Surrogate-model predictions

B4 ZnO, Ga substituting for O and Sb occupying one Zn site on neighbouring sites by estimated HSE06 => binding energy of the 0 complex 1.61 eV
baddeleyite-type HfO2, Sc_Hf-Mn_i pair by ML-HSE06 => binding energy of the +2 complex 1.19 eV